Machine-learning estimates, not calculations

{"compound": "GaN", "space_group": "P63mc", "system": "Sn migration by the interstitial mechanism, wurtzite, charge 0", "method": "ML-estimated r2SCAN meta-GGA", "migration barrier [eV]": 1.45}
{"compound": "α-aluminium oxide", "system": "C-B pair (C(O)–B(Al))", "method": "ML-HSE06 hybrid DFT", "binding energy of the complex for B(Al)^0 + C(O)^+3 ⇌ (B(Al)–C(O))^+3 (positive means attraction) [eV]": 2.69}
{"compound": "anatase titania", "system": "Y-Si pair (Y(Ti)–Si(O))", "method": "estimated HSE06 hybrid DFT", "remark": "shallow levels aren't counted", "(−1/−2) level relative to the valence band maximum [eV]": 3.34}
{"compound": "cubic indium sesquioxide", "system": "O-F pair (O(i)–F(O))", "method": "ML-estimated HSE06 hybrid DFT", "binding energy of the complex for F(O)^+1 + O(i)^0 ⇌ (F(O)–O(i))^+1 (positive means attraction) [eV]": 0.21}